| Crystal | Space group | System | Method | Remark | Result |
|---|---|---|---|---|---|
| Co12PtSb3 | P4/mmm | - | ML-DFT-r2SCAN | - | formation energy 0.11 eV per atom |
| amorphous Mo69Ba21Ti10 oxide | - | - | ML-DFT-r2SCAN | a learned potential made the glass | static k value 13.3 |
| Ga2AlN3 | Imm2 | hydrogen interstitial, at the chemical potential limit most favorable to the defect | ML-r2SCAN with HSE06 band edges | further charges may be stable | defect formation energy with E_F halfway between the VBM and CBM 1.83 eV |
| amorphous Al68Mg32 oxynitride with 51% N | - | - | ML-r2SCAN+rVV10 | a learned potential made the glass | mass density 2.96 g/cm³ |
| Sr3Li2Cd2P4 | P-3m1 | - | ML-DFT-r2SCAN | - | average electron effective mass 0.44 m_0 |
| WIr8 | I4/mmm | - | ML-DFT-r2SCAN | - | estimated band gap E_g 0.00 eV |
| In | I4/mmm | dilute S solute | ML-DFT-r2SCAN | - | heat of solution with respect to the pure elemental solute 0.11 eV |
| (0001)-oriented MgScInCl6 surface | P-31c | from the bulk band edges | ML-r2SCAN+rVV10 | - | ionization potential (IP) 6.09 eV |
| Y2O3-La2O3-TeO2 glass (26.9 mol% La2O3 and 14.8 mol% TeO2, balance Y2O3) | - | - | ML-DFT-r2SCAN | a learned potential made the glass | static k value 20.5 |
| cubic ZrC(100) contact on cubic CdSe(110) | - | - | ML-r2SCAN+rVV10 with HSE06 band edges | this method failed a lab check | Schottky barrier to the conduction band 0.16 eV |
| (023)-oriented MgNiIr surface | Cmcm | - | ML-DFT-r2SCAN | - | E_vac − E_F 4.21 eV |
| Co2Cr3O12 | Pbcn | - | ML-r2SCAN+U | - | average linear thermal expansion coefficient at 300 K 9.5 ppm/°C |